# Values estimated by a neural network

[ML-HSE06] Ca3 Sb2 Te6 (R-3m), (0001) surface, from the bulk band edges: ionization energy = 5.3 eV
[ML-r²SCAN] Ba1 Bi1 F1 O2 (P21/m), (10-1) surface, from the bulk band edges: ionization energy = 4.8 eV
[ML-r2SCAN+U] calcium nickel oxide (Ca5NiO6) (C2/m), (111) surface, from the bulk band edges: ionization energy = 4.3 eV
[ML-HSE06] Te2SeO3 (C2/m), (112) surface, from the bulk band edges: ionization energy = 6.0 eV
[ML-r2SCAN+rVV10] thallium plutonium chloride (Tl2PuCl5) (Pnma), (012) surface, from the bulk band edges: ionization energy = 5.3 eV
[ML-HSE06] potassium titanium vanadium oxide (K2Ti4V4O13) (C2/m), (001) surface, from the bulk band edges: ionization energy = 2.6 eV
[ML-HSE06] BaZr(BS3)2 (R-3c), (0001) surface, from the bulk band edges: ionization energy = 6.2 eV
[ML-r²SCAN] SrBON (P21/c), (10-2) surface, from the bulk band edges: ionization energy = 4.6 eV